These calculated values have been blurred a little, so none is exact

With approximate HSE06, we obtain for interstitial F next to interstitial H in monoclinic HfO2 (remark: F_i–H_i can rearrange into a lower defect; F_i(+1) can rearrange into a lower defect; F_i can rearrange into a lower defect) a binding energy (Fermi level at the host's own trapped hole's level) of 0.09 eV.